Neural-network predictions for known or invented materials

ML-r2SCAN gives Ir3SiC in Cmcm a min. plasma freq. of 2.82 eV.
ML-r²SCAN+U gives CoNb2O6 in Pbcn an energy offset ΔE to the next same-spin valence band of 0.004 eV.